compound & symmetry & functional & remark & result \\
\hline
monoclinic C$_{10}$H$_{22}$N$_{4}$O$_{10}$ & C2 & ML-r2SCAN+rVV10 & - & shear modulus 10.1 GPa \\
glassy Ge$_{69}$Sb$_{3}$Te$_{9}$Se$_{19}$ (at.%) & - & ML-r2SCAN & a learned potential made the glass & static dielectric constant 24.5 \\